Approximate values from a learned model for possibly hypothetical materials (not simulated directly)

[ML-r²SCAN] La₈GaPd₁₃Rh₂ [P4/n, #85], (120) surface: work function = 3.13 eV